Rough figures, taken from calculations and perturbed at random.

We report the approximate r2SCAN+rVV10 work of adhesion W_adh for rigid separation for the ML arsenene/Ir(111) interface as about 2.09 J m⁻².
Density functional theory with approximate r2SCAN+rVV10 puts the work of adhesion W_adh for rigid separation for the ML WSSe (S side down)/CoSi2(110) interface at 0.58 J m⁻².
The work of adhesion W_ad for rigid separation for a-Al2O3 with a largely disordered AlCa overlayer, with 4.5 interfacial O atoms per nm² (remark: a learned potential made the glass), according to approximate DFT-r2SCAN, is about 2.72 J m⁻².
The work of adhesion W_adh for rigid separation for the ML SnS2/Pd(110) interface, according to approximate r2SCAN+rVV10, is 1.83 J m⁻².
In the approximate DFT-r2SCAN description of a-HfSiO4 with a Bi3Ta overlayer (remark: a learned potential made the glass), the work of adhesion W_ad for rigid separation is 0.2 J m⁻².
